Formula  Theory  Remark  Estimated optical band gap (Tauc) [eV]
tantalum germanium hafnium oxide glass (Ge/(Ta+Ge+Hf) = 0.33, Hf/(Ta+Ge+Hf) = 0.14)  ML-r2SCAN with HSE06's shift  a learned potential made the glass; this method failed a lab check  4.96
Sb-Te-Ge glass (28 at.% Te and 22 at.% Ge, balance Sb)  ML-r2SCAN with HSE06's shift  a learned potential made the glass; this method failed a lab check  0.27
boron silicon oxide glass (Si/(B+Si) = 0.44)  ML-r2SCAN with HSE06's shift  a learned potential made the glass; this method failed a lab check  8.21
S-Ga-Te glass (30 at.% Ga and 14 at.% Te, balance S)  ML-r2SCAN with HSE06's shift  a learned potential made the glass; this method failed a lab check  1.34
amorphous Ge27Si14S59  ML-r2SCAN with HSE06's shift  a learned potential made the glass; this method failed a lab check  1.86
S-Sb-Se glass (42 at.% Sb and 11 at.% Se, balance S)  ML-r2SCAN with HSE06's shift  a learned potential made the glass; this method failed a lab check  1.61
tellurium barium lead oxide glass (Ba/(Te+Ba+Pb) = 0.25, Pb/(Te+Ba+Pb) = 0.15)  ML-r2SCAN with HSE06's shift  a learned potential made the glass; this method failed a lab check  3.64
amorphous Al90Si10 oxynitride with 5% N  ML-r2SCAN with HSE06's shift  a learned potential made the glass; this method failed a lab check  5.46